Machine-learning estimates for known or invented materials (not calculations).

Within ML-HSE06 + spin-orbit coupling, the In0.0625Al0.9375As0.1875P0.8125/AlSb0.5625As0.4375 heterojunction, pseudomorphic on InAs(001) (remark: this method failed a lab check) is found to have a valence band offset Ev(In0.0625Al0.9375As0.1875P0.8125) − Ev(AlAs0.4375Sb0.5625) of -0.36 eV.
the ZnTe0.5S0.5/AlAs heterojunction, pseudomorphic on GaAs(001) was studied in ML-HSE06 + spin-orbit coupling (remark: this method failed a lab check), where its valence band offset Ev(ZnS0.5Te0.5) − Ev(AlAs) equals 0.10 eV.
the ZnTe0.625Se0.375/Mg0.5625Zn0.4375Se heterojunction, pseudomorphic on CdS0.5625Te0.4375(110) was studied in ML-HSE06 + spin-orbit coupling (remark: this method failed a lab check), where its valence band offset Ev(ZnSe0.375Te0.625) − Ev(Zn0.4375Mg0.5625Se) equals 1.01 eV.
the GaAs/Al0.0625Ga0.9375As0.875Sb0.125 heterojunction, pseudomorphic on AlAs0.75Sb0.25(001) was studied in ML-HSE06 + spin-orbit coupling (remark: this method failed a lab check), where its valence band offset Ev(GaAs) − Ev(Al0.0625Ga0.9375As0.875Sb0.125) equals -0.06 eV.
the In0.5625Al0.4375As0.25P0.75/Al0.9375Ga0.0625As0.9375Sb0.0625 heterojunction, pseudomorphic on InP(001) was studied in ML-HSE06 + spin-orbit coupling (remark: this method failed a lab check), where its valence band offset Ev(In0.5625Al0.4375As0.25P0.75) − Ev(Al0.9375Ga0.0625As0.9375Sb0.0625) equals -0.19 eV.
the Al0.8125Ga0.1875As0.125P0.875/Al0.0625Ga0.9375As0.1875Sb0.8125 heterojunction, pseudomorphic on GaAs(001) was studied in ML-HSE06 + spin-orbit coupling (remark: this method failed a lab check), where its valence band offset Ev(Al0.8125Ga0.1875As0.125P0.875) − Ev(Al0.0625Ga0.9375As0.1875Sb0.8125) equals -1.66 eV.
the Ga0.5625In0.4375As/In0.1875Al0.8125As0.0625P0.9375 heterojunction, pseudomorphic on InAs(110) was studied in ML-HSE06 + spin-orbit coupling (remark: this method failed a lab check), where its valence band offset Ev(In0.4375Ga0.5625As) − Ev(In0.1875Al0.8125As0.0625P0.9375) equals 0.48 eV.
the Cd0.8125Zn0.1875S/GaAs heterojunction, pseudomorphic on AlAs(001) was studied in ML-HSE06 + spin-orbit coupling (remark: this method failed a lab check), where its valence band offset Ev(Zn0.1875Cd0.8125S) − Ev(GaAs) equals -1.40 eV.
the In0.125Ga0.875As0.8125P0.1875/AlP heterojunction, pseudomorphic on AlAs0.8125Sb0.1875(001) was studied in ML-HSE06 + spin-orbit coupling (remark: this method failed a lab check), where its valence band offset Ev(In0.125Ga0.875As0.8125P0.1875) − Ev(AlP) equals 0.77 eV.
Within ML-HSE06 + spin-orbit coupling, GaAs0.5Sb0.5/In0.125Al0.75Ga0.125As0.625Sb0.375 on GaAs0.4375P0.5625(001) (remark: this method failed a lab check) is found to have a valence band offset Ev(GaAs0.5Sb0.5) − Ev(In0.125Al0.75Ga0.125As0.625Sb0.375) of 0.40 eV.
Within ML-HSE06 + spin-orbit coupling, the AlSb0.0625P0.9375/Ga0.6875In0.3125P heterojunction, pseudomorphic on GaAs(001) (remark: this method failed a lab check) is found to have a valence band offset Ev(AlP0.9375Sb0.0625) − Ev(In0.3125Ga0.6875P) of -0.23 eV.
Within ML-HSE06 + spin-orbit coupling, MgS0.375Se0.625/In0.5625Ga0.4375As on InP(001) (remark: this method failed a lab check) is found to have a valence band offset Ev(MgS0.375Se0.625) − Ev(In0.5625Ga0.4375As) of -1.92 eV.
the Ge/Ge0.84375Si0.15625 heterojunction, pseudomorphic on In0.5Ga0.5P(001) was studied in ML-HSE06 + spin-orbit coupling (remark: this method failed a lab check), where its valence band offset Ev(Ge) − Ev(Si0.15625Ge0.84375) equals 0.12 eV.
AlN/In0.125Al0.375Ga0.5N on GaN(0001) was studied in ML-HSE06 + spin-orbit coupling (remark: this method failed a lab check), where its valence band offset Ev(AlN) − Ev(In0.125Al0.375Ga0.5N) equals -0.42 eV.
the GaSb0.9375As0.0625/In0.25Ga0.75As0.25Sb0.75 heterojunction, pseudomorphic on InP(001) was studied in ML-HSE06 + spin-orbit coupling (remark: this method failed a lab check), where its valence band offset Ev(GaAs0.0625Sb0.9375) − Ev(In0.25Ga0.75As0.25Sb0.75) equals 0.06 eV.
Within ML-HSE06 + spin-orbit coupling, the AlSb/Ga0.3125In0.6875Sb heterojunction, pseudomorphic on In0.25Al0.75Sb(001) (remark: this method failed a lab check) is found to have a valence band offset Ev(AlSb) − Ev(In0.6875Ga0.3125Sb) of -0.51 eV.
Al0.8125Ga0.1875As/In0.5Al0.5P on GaAs(001) was studied in ML-HSE06 + spin-orbit coupling (remark: this method failed a lab check), where its valence band offset Ev(Al0.8125Ga0.1875As) − Ev(In0.5Al0.5P) equals 0.33 eV.
Within ML-HSE06 + spin-orbit coupling, the Cd0.3125Zn0.6875Se/Mg0.8125Zn0.1875Se heterojunction, pseudomorphic on Al0.375Ga0.625P(001) (remark: this method failed a lab check) is found to have a valence band offset Ev(Zn0.6875Cd0.3125Se) − Ev(Zn0.1875Mg0.8125Se) of 0.71 eV.
Within ML-HSE06 + spin-orbit coupling, the In0.6875Ga0.3125As0.5625P0.4375/Ge0.34375Si0.65625 heterojunction, pseudomorphic on Si0.5Ge0.5(001) (remark: this method failed a lab check) is found to have a valence band offset Ev(In0.6875Ga0.3125As0.5625P0.4375) − Ev(Si0.65625Ge0.34375) of 0.09 eV.
Within ML-HSE06 + spin-orbit coupling, the Ge0.1875Si0.8125/Ge0.40625Si0.59375 heterojunction, pseudomorphic on Si0.375Ge0.625(001) (remark: this method failed a lab check) is found to have a valence band offset Ev(Si0.8125Ge0.1875) − Ev(Si0.59375Ge0.40625) of -0.10 eV.
Within ML-HSE06 + spin-orbit coupling, the In0.4375Al0.5625As0.875P0.125/In0.625Ga0.375As0.5P0.5 heterojunction, pseudomorphic on In0.25Ga0.75As(110) (remark: this method failed a lab check) is found to have a valence band offset Ev(In0.4375Al0.5625As0.875P0.125) − Ev(In0.625Ga0.375As0.5P0.5) of -0.14 eV.
the Zn0.875Mg0.125O/Al0.75In0.25N heterojunction, pseudomorphic on Cd0.125Zn0.875O(0001) was studied in ML-HSE06 + spin-orbit coupling (remark: this method failed a lab check), where its valence band offset Ev(Mg0.125Zn0.875O) − Ev(In0.25Al0.75N) equals 0.14 eV.
Within ML-HSE06 + spin-orbit coupling, the GaP0.6875As0.3125/Al0.9375Ga0.0625As0.625P0.375 heterojunction, pseudomorphic on Al0.5Ga0.5P(001) (remark: this method failed a lab check) is found to have a valence band offset Ev(GaAs0.3125P0.6875) − Ev(Al0.9375Ga0.0625As0.625P0.375) of 0.33 eV.
Within ML-HSE06 + spin-orbit coupling, the Sn0.1875Si0.8125/Ge0.3125Si0.6875 heterojunction, pseudomorphic on Si0.75Ge0.25(001) (remark: this method failed a lab check) is found to have a valence band offset Ev(Si0.8125Sn0.1875) − Ev(Si0.6875Ge0.3125) of 0.31 eV.